Formula  Space group  System  Functional  Remark  Result
Na2O6SnTe  #146  neutral vacant oxygen site, at the O-rich extreme  ML-HSE06 hybrid DFT  -  formation energy 2.87 eV
MgCu2 deposited on InGaP2(001)  -  -  ML-r²SCAN with HSE06 band edges  this method failed a lab check  electron barrier 0.67 eV
Al4N5H3  P3  -  ML-HSE06 hybrid DFT  -  estimated band gap 4.73 eV
amorphous Si0.95W0.05O0.613N0.958  -  -  ML-r2SCAN meta-GGA  a learned potential made the glass  static dielectric constant 7.28
Cu81Zr14Ni5 glass  -  -  ML-r2SCAN meta-GGA  a learned potential made the glass  density 8.50 g/cm³
CoSiO3  C2/c  neutral O vacancy, O-rich  ML-r²SCAN+U  -  formation energy 5.56 eV
HfRhCuAl  F-43m  -  ML-r2SCAN meta-GGA  -  plasma frequency 4.47 eV
CaSi2Zn2  #139  -  ML-r2SCAN meta-GGA  -  shear modulus 40.8 GPa